A fitted model's guesses for materials that may not exist (not calculations)

CaGa2 (P6/mmm, no. 191) / ML-DFT (r2SCAN) / shear modulus of elasticity: 40.2 GPa